Calculated results with some random noise added

Task: estimate the approximate HSE06 result for the F_S-H_i pair in molybdenite (MoS2) in P63/mmc.
Answer: neutral binding energy 0.65 eV

Task: estimate the approximate HSE06 result for one F atom in place of a host O atom next to K on the Sn sublattice in alpha-SnO.
Answer: neutral-state association energy 1.08 eV

Task: estimate the approximate HSE06 result for strontium in place of one zirconium atom beside aluminum in place of one zirconium atom in monoclinic ZrO2 in P21/c.
Answer: binding energy at E_F = the conduction band's bottom 0.19 eV

Task: estimate the approximate HSE06 result for substitutional Ge on the Si site paired with the O interstitial at nearest-neighbour distance in α-quartz SiO2.
Answer: fixed-charge binding energy (q = -1) 0.78 eV

Task: estimate the approximate HSE06 result for the V_Ga defect directly beside C occupying one As site in zinc-blende GaAs (remark: C_As–v_Ga can rearrange into a lower defect; v_Ga can rearrange into a lower defect).
Answer: binding energy (positive if they attract) (C_As(-1) + v_Ga(-2) → C_As–v_Ga(-3)) -0.59 eV

Task: estimate the approximate HSE06 result for substitutional sulfur on the oxygen sublattice next to a fluorine atom at an interstitial site in monoclinic HfO2 in P21/c (remark: S_O–F_i(+5) can rearrange into a lower defect; the host may rearrange around S_O–F_i(+5); S_O–F_i(+5) may not be converged; S_O–F_i can rearrange into a lower defect; the host may rearrange around S_O(+6); S_O(+6) may not be converged; F_i can rearrange into a lower defect).
Answer: binding energy (positive if they attract) (S_O(+6) + F_i(-1) → S_O–F_i(+5)) 3.13 eV

Q: What does approximate HSE06 give for a complex of F occupying one O site and Si occupying one Hf site at nearest-neighbour separation in Hf0.5Zr0.5O2 in hafnia's polar orthorhombic form, with Hf and Zr in alternate (001) planes (remark: some electrons of F_O–Si_Hf(-5) may be the host's own; F_O–Si_Hf(-5) may not be converged; some electrons of Si_Hf(-2) may be the host's own)?
A: The binding energy (positive if they attract) (F_O(-1) + Si_Hf(-2) + 2 e⁻ → F_O–Si_Hf(-5)) is 0.86 eV.

Task: estimate the approximate HSE06 result for the F_O-F_O pair in cassiterite (SnO2).
Answer: energy released by the reaction F_O(+1) + F_O(+1) → F_O–F_O(+2) 0.16 eV

Task: estimate the approximate HSE06 result for B on Al's site next to O on N's site in wurtzite AlN in P63mc.
Answer: complex binding energy, B_Al(0) + O_N(-1) → B_Al–O_N(-1) 1.34 eV

Q: What does approximate HSE06 give for a nearest-neighbor pair of zinc on the aluminum site and yttrium substituting for aluminum in α-Al2O3?
A: The neutral-state association energy is 0.82 eV.

Task: estimate the approximate HSE06 result for a complex of N at a C site and P substituting for C in 4H-SiC.
Answer: binding energy (positive if they attract) (N_C(+1) + P_C(+1) + e⁻ → N_C–P_C(+1)) 0.08 eV

Task: estimate the approximate HSE06 result for substitutional fluorine on the oxygen sublattice next to an oxygen atom at an interstitial site in cubic Y2O3 in Ia-3 (remark: the host may rearrange around F_O–O_i(+1)).
Answer: binding energy of the complex formed via F_O(+1) + O_i(0) → F_O–O_i(+1) 0.22 eV

Q: What does approximate HSE06 give for In substituting for Si next to a C interstitial in diamond cubic Si in Fd-3m?
A: The pair binding energy at total charge -1 is 0.56 eV.

Task: estimate the approximate HSE06 result for the Sn_C-H_i complex in C in Fd-3m.
Answer: binding energy (positive if they attract) (Fermi level at the valence band's top) 1.23 eV

Q: What does approximate HSE06 give for Cu on the Zn sublattice and one In atom in place of a host Zn atom side by side in wurtzite ZnO in P63mc?
A: The complex binding energy, Cu_Zn(0) + In_Zn(+1) → Cu_Zn–In_Zn(+1) is -0.01 eV.

Task: estimate the approximate HSE06 result for interstitial H directly beside a vacancy left by a missing Zn atom in zinc-blende ZnSe.
Answer: binding energy when E_F lies at the conduction band's bottom 0.66 eV